# Approximate values from a learned model for real and hypothetical materials

Cd6(OH)S5F (P2_1/m, no. 11) by ML-r²SCAN -> ε_elec from r2SCAN 5.13
interface of SrHfO3 with LaAl0.25Ga0.75O3 (substrate: Ca0.5Pb0.5HfO3(001)) by an ML model of a dielectric-dependent hybrid+SOC (remark: this method failed a lab check) -> ΔEv (SrHfO3 relative to LaAl0.25Ga0.75O3) -0.62 eV
La2Ag3Ga5 (Ibam) by ML-GGA-PBEsol -> room-temperature resistivity 34.3 μΩ-cm
Ga4Ge3As8S21 (P-3m1, no. 164) by ML-r2SCAN+rVV10 (remark: without LO-TO splitting) -> ω_max(Γ) 440 1/cm
La2O2S (C2/c, no. 15), F atom occupying a S lattice site by ML-HSE06 (remark: further charges may be stable) -> E(+/0) - E_VBM 3.80 eV
Ac4Mn2ZnNiO12 (C2/m, no. 12), T/K = 300 by ML-r2SCAN+U -> monoisotopic lattice thermal conductivity 2.36 W/(m K)
bilayer of BaB2N2H10 by ML-r2SCAN+rVV10 (remark: this method failed a lab check) -> ideal work of separation 0.283 J m⁻²
Sr2ZrO4 (Cm) by ML-r²SCAN -> low-frequency dielectric constant 25.6
interface of Cd0.25Mg0.75Se0.6875Te0.3125 with InAs (substrate: InP(110)) by ML-HSE06+SOC (remark: this method failed a lab check) -> ΔEc (InAs relative to Cd0.25Mg0.75Se0.6875Te0.3125) -0.96 eV
TbVN3 (C2/m), (001) surface by ML-r²SCAN (remark: 4f levels left out) -> ionisation energy 4.59 eV
CaBr2 (P-3m1, no. 164) by ML-r2SCAN+rVV10 -> conduction-band effective mass 0.81 m0
amorphous Si48Ge39Zr13 oxide by ML-r2SCAN+rVV10 (remark: a learned potential made the glass) -> mass density (ρ) 3.11 g/cc